Formula; Symmetry; Method; Result
Fe₂HfSi₄Sn; Pm; ML-r2SCAN; resistivity times mean free path along best axis 21.1 ×10⁻¹⁶ Ω m²
La2Pt3SeGe4; P-4m2; ML-r2SCAN; predicted band gap with spin-orbit coupling 0.00 eV